Estimates for ideal, clean interfaces

With estimated r2SCAN+rVV10, we obtain for BaSe(100) on PbSe(100) an ideal work of separation of 0.48 J m⁻². With estimated r2SCAN+rVV10, we obtain for NiS(11-20) on Ti2GaN(10-10) an ideal work of separation of 1.73 J m⁻².